Estimates, from a fitted model

compound | ML-estimated bulk modulus K [gigapascals]
Ca0.2Ba0.8SiF6 = 54
Cs₃(Ag₄S₃)₂ = 34.0
VPO = 178
Cs₆Co₃As₄S₁₆ = 17.2
Al₂Co₂H₄Pd₃Cl₁₈ = 13.9
LaAlMg = 49.7
CeAl₆ = 81
Al₂BaDy₂Se₇ = 42.7
K₂Hf₂S₅ = 42.1
Al₂.₀₁SiO₅.₂F₀.₈H₀.₄₃ = 159
Ho₃ZnH₃O₄ = 111
Gd2Al6AgTe4 = 52
CrB₁₂ = 225
Sr2YMg4O8 = 123
AsCu2Na3Se5 = 29.1
TbCeSnPd₃Ir = 121
Tl₂Te₃O₉ = 83
Cu₄Ru = 168
ClHO = 8.4
Sc₀.₅Zr₀.₃F₃.₅ (Pm3̄m, cubic) = 56
Mg₃N = 61
Ca₃MgBi₅ = 40.0
Na₉Tb₄H₃O₉ = 65
Sr₃Ca₅Sm₆Ti₂O₂₁ = 122
Fe4V2O9 = 149
ZnGaO₂ = 126
Hf₆O₅ = 216
Na₀.₁₇K₀.₈₃CaMg₂F₇ = 70
TbV₂ (Fd3̄m, cubic) = 84
Ge₃As₄ = 46.7
Sn₆.₁₂Ni₄Sb₅.₈₈ = 87
Rb₂OsI₆ = 13.0